Surrogate-model predictions

film of BaNbO3(110) on NbO(100)
functional: surrogate r2SCAN+rVV10
work of separation: 2.31 J/m²

film of Th(100) on MnPt(101)
functional: surrogate r2SCAN+rVV10
work of separation: 3.14 J/m²

P63/mmc Zr(0001) on R-3m PdCoO2(0001)
functional: surrogate r2SCAN+rVV10
work of separation: 6.15 J/m²

film of Cr3C2(101) on NbRu(101)
functional: surrogate r2SCAN+rVV10
work of separation: 4.84 J/m²

Cu(001) on top of Nb2C(01−12)
functional: surrogate r2SCAN+rVV10
remark: this method has passed no lab check, and failed one on pairs that react
work of separation: 3.17 J/m²

film of ZrB2(10-11) on ZrS2(0001)
functional: surrogate r2SCAN+rVV10
remark: this method failed a lab check: work of separation
work of separation: 0.97 J/m²

film of KO(110) on Ag2O(110)
functional: surrogate r2SCAN+rVV10
work of separation: 1.14 J/m²

Im-3m Nb(100) on Pm-3m ZrRh3(111)
functional: surrogate r2SCAN+rVV10
work of separation: 4.44 J/m²